According to ML-r2SCAN and r2SCAN+rVV10, Cs4Ru2OBr10 (I4/mmm, tetragonal) has a high-frequency dielectric constant ε_∞ of 4.9.
At the ML-PBE0 level, Na2MgZr(PO4)2(SO4) (Cc) shows a high-frequency dielectric constant ε_∞ of 2.5.
According to ML-r2SCAN meta-GGA, Mg2Fe4Ag2B2Te3S7 (I-4) has an electronic part of the relative permittivity at the r²SCAN level of 8.
At the ML-r2SCAN meta-GGA level, Ba4BeSn5O15 (P4/mmm, tetragonal) shows a high-frequency dielectric constant ε_∞ of 4.2.
At the ML-r2SCAN meta-GGA level, NaCa3Ge2N5 (C2/c, monoclinic) shows an electronic part of the relative permittivity at the r²SCAN level of 4.9.
At the ML-r2SCAN meta-GGA level, PbBi6S10 (R-3m, rhombohedral) shows an electronic part of the relative permittivity at the r²SCAN level of 12.
According to ML-PBEsol+U, on the structure from r2SCAN+U, zinc peroxide (P2_1/c, monoclinic) has a high-frequency dielectric constant ε_∞ of 4.6.
According to ML-HSE06 hybrid DFT, Cs2SrTcGe4O10 (C2, monoclinic) has a high-frequency dielectric constant ε_∞ of 3.3.
At the ML-r2SCAN meta-GGA level, Cd2SiO4 (Pnma) shows a high-frequency dielectric constant ε_∞ of 3.5.
According to ML-r2SCAN meta-GGA, Li2CdAl2(CN2)5 (C222) has an electronic part of the relative permittivity at the r²SCAN level of 3.0.
According to ML-r2SCAN meta-GGA, Cs3InTe2Au4 (P1, triclinic) has an electronic part of the relative permittivity at the r²SCAN level of 6.4.
According to ML-HSE06 hybrid DFT, Ba3Y2O6 (I4/mmm, tetragonal) has a high-frequency dielectric constant ε_∞ of 3.6.
According to ML-r2SCAN meta-GGA, Rb2Np2MoS3O16 (Pnma, orthorhombic) has a high-frequency dielectric constant ε_∞ of 3.2.
According to ML-HSE06 hybrid DFT, Ba2AuScO6 (R-3m, rhombohedral) has a high-frequency dielectric constant ε_∞ of 4.8.
At the ML-HSE06 hybrid DFT level, Ca2NbMoO6 (C2/m) shows a high-frequency dielectric constant ε_∞ of 5.4.
According to ML-r2SCAN meta-GGA, Ag3In2Ge3P6 (I-43m) has a high-frequency dielectric constant ε_∞ of 19.